ML-r2SCAN+rVV10 predicts that cubic BeSe(110) on a cubic GaP(100) substrate (remark: this method failed a lab check) has a work of separation (WoS) of 0.8 J/m^2.

ML-r2SCAN+rVV10 gives B3 BeTe(110) on a Nb2N(10-10) [P-31m] substrate (remark: this method failed a lab check) a work of separation (WoS) of 1.8 J/m^2.

ML-r2SCAN+rVV10 gives cubic CuCl(110) on a hexagonal CdS(0001)B substrate, fit 2 (remark: this method failed a lab check) a work of separation (WoS) of 0.6 J/m^2.

ML-r2SCAN+rVV10 gives tetragonal AgAlS2(103) on a cubic CuBr(110) substrate (remark: this method failed a lab check) a work of separation (WoS) of 0.8 J/m^2.

ML-r2SCAN+rVV10 predicts that orthorhombic Mg2SiO4(101) on a rhombohedral Bi2Te2S(0001) substrate (remark: this method failed a lab check) has a work of separation (WoS) of 0.5 J/m^2.

ML-r2SCAN+rVV10 gives trigonal Nd2O2S(0001) on an orthorhombic Al2TiO5(010) substrate (remark: this method failed a lab check) a work of separation (WoS) of 1.2 J/m^2.

ML-r2SCAN+rVV10 gives R-3m Bi(01-12) on P41212 TeO2(110) (remark: this method failed a lab check) a work of separation (WoS) of 0.3 J/m^2.

ML-r2SCAN+rVV10 gives hexagonal ScB2(11-20) on a cubic K2PdCl6(110) substrate (remark: this method failed a lab check) a work of separation (WoS) of 2.1 J/m^2.

ML-r2SCAN+rVV10 predicts that rhombohedral CrBr3(0001) on a hexagonal K3Sb(0001) substrate (remark: this method failed a lab check) has a work of separation (WoS) of 0.6 J/m^2.

ML-r2SCAN+rVV10 predicts that hexagonal WB2(0001) on an anosovite-type Ta3N5(001) substrate (remark: this method failed a lab check) has a work of separation (WoS) of 3.5 J/m^2.

ML-r2SCAN+rVV10 gives Fm-3m LiI(110) on P213 RuSi(100) (remark: this method failed a lab check) a work of separation (WoS) of 0.9 J/m^2.

ML-r2SCAN+rVV10 gives cubic CaO(100) on a cubic AlP(110) substrate (remark: this method failed a lab check) a work of separation (WoS) of 0.9 J/m^2.

ML-r2SCAN+rVV10 gives monoclinic MoO2(010) on a face-centered cubic Pd(110) substrate (remark: this method failed a lab check) a work of separation (WoS) of 1.7 J/m^2.

ML-r2SCAN+rVV10 predicts that Fm-3m Al(110) on P63/mmc Cd(10-10), fit 2 (remark: this method failed a lab check) has a work of separation (WoS) of 1.3 J/m^2.

ML-r2SCAN+rVV10 gives orthorhombic PdSi(101) on a cubic Cu3TaS4(110) substrate (remark: this method failed a lab check) a work of separation (WoS) of 1.1 J/m^2.

ML-r2SCAN+rVV10 predicts that orthorhombic YAlO3(100) on a rhombohedral InF3(10-14) substrate (remark: this method failed a lab check) has a work of separation (WoS) of 2.2 J/m^2.

ML-r2SCAN+rVV10 predicts that Cmc21 WP2(010) on C2/c MgGeO3(110) (remark: this method failed a lab check) has a work of separation (WoS) of 0.5 J/m^2.

ML-r2SCAN+rVV10 predicts that SiC(110) [F-43m] on an anosovite-type Ta3N5(110) substrate (remark: this method failed a lab check) has a work of separation (WoS) of 2.4 J/m^2.

ML-r2SCAN+rVV10 predicts that rhombohedral KLaS2(10-11) on an orthorhombic ThSe2(101) substrate (remark: this method failed a lab check) has a work of separation (WoS) of 0.7 J/m^2.

ML-r2SCAN+rVV10 predicts that body-centered cubic Na(110) on a tetragonal BaTiO3(100) substrate (remark: this method failed a lab check) has a work of separation (WoS) of 1.4 J/m^2.

ML-r2SCAN+rVV10 predicts that SiO2(100) [P41212] on a cubic SrO(100) substrate (remark: this method failed a lab check) has a work of separation (WoS) of 2.4 J/m^2.

ML-r2SCAN+rVV10 predicts that 3C-Ag(111) on a 3R-CuCrO2(11-20) substrate (remark: this method failed a lab check) has a work of separation (WoS) of 1.2 J/m^2.

ML-r2SCAN+rVV10 gives rhombohedral Sr2NBr(0001) on a tetragonal ZrSiS(001) substrate (remark: this method failed a lab check) a work of separation (WoS) of 0.3 J/m^2.

ML-r2SCAN+rVV10 gives P21/m TiS3(001) on Fm-3m Rb2Se(110) (remark: this method failed a lab check) a work of separation (WoS) of 0.3 J/m^2.

ML-r2SCAN+rVV10 predicts that orthorhombic Cr3C2(001) on a hexagonal CdS(10-10) substrate (remark: this method failed a lab check) has a work of separation (WoS) of 1.9 J/m^2.

ML-r2SCAN+rVV10 predicts that P3121 BiPO4(0001) on P63/mmc WSe2(0001), fit 2 (remark: this method failed a lab check) has a work of separation (WoS) of 0.3 J/m^2.

ML-r2SCAN+rVV10 predicts that cubic SrTiO3(100) on an orthorhombic CoB(210) substrate (remark: this method failed a lab check) has a work of separation (WoS) of 1.6 J/m^2.

ML-r2SCAN+rVV10 gives rhombohedral perovskite LaCuO3(11-20) on an apatite Ca5P3O12F(0001) substrate (remark: this method failed a lab check) a work of separation (WoS) of 1.0 J/m^2.

ML-r2SCAN+rVV10 gives orthorhombic CaTiO3(010) on a rhombohedral MgPSe3(0001) substrate (remark: this method failed a lab check) a work of separation (WoS) of 0.4 J/m^2.

ML-r2SCAN+rVV10 predicts that orthorhombic CaZrO3(010) on a tetragonal AgAuF4(100) substrate (remark: this method failed a lab check) has a work of separation (WoS) of 1.4 J/m^2.

ML-r2SCAN+rVV10 predicts that cubic HfN(100) on a tetragonal BaSrTi2O6(110) [perovskite (100)] substrate (remark: this method failed a lab check) has a work of separation (WoS) of 2.6 J/m^2.

ML-r2SCAN+rVV10 predicts that orthorhombic RuP2(101) on an orthorhombic CuSbS2(001) substrate (remark: this method failed a lab check) has a work of separation (WoS) of 1.3 J/m^2.